Rough figures, taken from calculations and perturbed at random.

In this work, the conduction band offset E_c(top layer) − E_c(bottom layer) for the PtTe₂/WSSe vdW heterojunction at the approximate r2SCAN+rVV10 with HSE06 band edges level is -0.3 eV.
Within the approximate r2SCAN+rVV10 with HSE06 band edges approximation, the conduction band offset E_c(top layer) − E_c(bottom layer) for the WSi₂N₄/MoSi₂N₄ vdW heterojunction takes the value 0.47 eV.
The conduction band offset E_c(top layer) − E_c(bottom layer) that approximate r2SCAN+rVV10 with HSE06 band edges assigns to the Cu₂WS₄/MoSi₂N₄ vdW heterojunction is about -0.2 eV.
The conduction band offset E_c(top layer) − E_c(bottom layer) for the MoSeS/BiTeCl vdW heterojunction, according to approximate r2SCAN+rVV10 with HSE06 band edges, is about 0.95 eV.
Approximate r2SCAN+rVV10 with HSE06 band edges puts the conduction band offset E_c(top layer) − E_c(bottom layer) for the GeH/MgPSe₃ vdW heterojunction at about 0.22 eV.
Q: What is the approximate r2SCAN+rVV10 with HSE06 band edges conduction band offset E_c(top layer) − E_c(bottom layer) for HfNI on ZrNBr? A: 0.3 eV.
For reference, the approximate r2SCAN+rVV10 with HSE06 band edges conduction band offset E_c(top layer) − E_c(bottom layer) for SnSe2 on HfSe3 is -0.12 eV.
